Neural-network predictions for materials that may not exist.

We ran ML-r2SCAN shifted to the HSE06 gap on ClNa5O6 (No. 12) and found that its refractive index at long wavelengths is 1.61.

We ran ML-r2SCAN on AcOCl (R-3m) (at 300 K) and found that its lattice thermal conductivity (c) is 1.99 W/(m K).